Machine-learning estimates, not calculations

Q: What does surrogate HSE06 give for a complex of a single Sr atom replacing Si and C substituting for N at nearest-neighbour separation in β-Si3N4?
A: The charge-conserving binding energy for C_N(0) + Sr_Si(0) → C_N–Sr_Si(0) is 1.59 eV.

Task: estimate the ML-estimated HSE06 result for O substituting for Sr next to Ta at a Sr site in tetragonal SrTiO3.
Answer: binding energy (positive if they attract) (O_Sr(-2) + Ta_Sr(+1) → O_Sr–Ta_Sr(-1)) 0.92 eV

Q: What does ML-HSE06 give for substitutional potassium on the boron sublattice next to a H_i interstitial in zinc-blende BAs?
A: The binding energy with the Fermi level at mid-gap is 1.63 eV.

Q: What does surrogate HSE06 give for a complex of a Ba_W substitution and a Li atom at an interstitial site in 2H-WSe2?
A: The defect-pair binding energy for Ba_W(0) + Li_i(+1) → Ba_W–Li_i(+1) is 0.42 eV.